formula & space group & case & method & result \\
\hline
Ag$_{3}$ScTe$_{4}$ (silver scandium telluride) & P$\bar{4}$3m & (111) surface & an ML model of the study of adsorption in HSE06+D4 (starting from r2SCAN+rVV10's structures) & O* adsorption energy ΔE$_{ads}$ (hybrid DFT, HSE06+D4) 0.82 eV \\
Rb$_{5}$PdAs$_{2}$ (rubidium palladium arsenide) & P6$_{3}$/mmc & (10$\bar{1}$3) surface & ML-RPBE & hydrogen adsorption energy calculated with the RPBE functional -0.19 eV \\
Sr2Ru2O7 & Fd-3m & (111) surface & ML-RPBE & chlorine adsorption energy calculated with the RPBE functional -0.34 eV \\
AgBiPtS$_{2}$ (silver bismuth platinum sulfide) & Cmc2$_{1}$ & (110) surface & ML-BEEF-vdW, on RPBE's structures & adsorption energy ΔE_H calculated with the BEEF-vdW functional 0.00 eV \\
Dy-Zn-Sc compound DyZn$_{4}$Sc & F$\bar{4}$3m & (111) surface & ML-DFT (r2SCAN) & r2SCAN-calculated fluorine adsorption energy ΔE_F -2.69 eV \\
Ta-Au compound Ta$_{2}$Au$_{3}$ & I4/mmm & (110) surface & ML-RPBE & hydrogen adsorption energy calculated with the RPBE functional -0.44 eV \\
Al2TiN3 & Immm & (123) surface & ML-RPBE & oxygen adsorption energy calculated with the RPBE functional -0.59 eV \\
Pd5Hg8Te2 & P-4m2 & (001) surface & ML-RPBE & adsorption energy of CH$_{3}$ calculated with the RPBE functional 1.40 eV \\
MgCd$_{4}$O$_{5}$ (magnesium cadmium oxide) & I4/mmm & (001) surface & ML-RPBE & hydrogen adsorption energy calculated with the RPBE functional -0.17 eV \\
LiAcTeO$_{5}$(100) & C2/c & - & an ML model of the study of adsorption in HSE06+D4 (starting from r2SCAN's structures) & S* adsorption energy ΔE$_{ads}$ (hybrid DFT, HSE06+D4) 0.58 eV \\
LiBe$_{4}$P$_{3}$ (lithium beryllium phosphide) & Cm & (001) surface & an ML model of the study of adsorption in HSE06+D4 (starting from r2SCAN+rVV10's structures) & S* adsorption energy ΔE$_{ads}$ (hybrid DFT, HSE06+D4) -0.47 eV \\
TmHf3Mg6Ge7Pt9 & P4mm & (001) surface & ML-RPBE & adsorption energy of OH calculated with the RPBE functional -1.00 eV \\
Na$_{2}$Mn(SO$_{4}$)$_{2}$·4H$_{2}$O(11$\bar{2}$) & P2$_{1}$/c & - & an ML model of the study of adsorption in HSE06+D4 (starting from r2SCAN's structures) & OH adsorption energy (HSE06+D4) 1.19 eV \\
Cr$_{3}$Ni$_{10}$Sb$_{6}$P$_{3}$W(0001) & P6$_{3}$/mmc & - & ML-RPBE & adsorption energy of CO calculated with the RPBE functional -1.37 eV \\
TiP$_{2}$CrO$_{10}$(10$\bar{1}$) & P2$_{1}$ & - & an ML model of the study of adsorption in HSE06 (starting from r2SCAN+rVV10's structures) & H adsorption energy (HSE06) -2.11 eV \\
Ta2Fe3Ga & P63/mmc & (10-10) surface & ML-DFT (r2SCAN) & r2SCAN-calculated nitrogen adsorption energy ΔE_N -2.41 eV \\